# Neural-network predictions for known or invented materials

When the Sc<sub>0.9</sub>Al<sub>0.1</sub>O<sub>1.5</sub>–1L-WS<sub>2</sub> interface is calculated with ML-r2SCAN with hybrid band edges (remark: a learned potential made the glass; this method failed a lab check), the conduction band offset (Sc<sub>0.9</sub>Al<sub>0.1</sub>O<sub>1.5</sub> minus WS<sub>2</sub>) is 2.4 eV.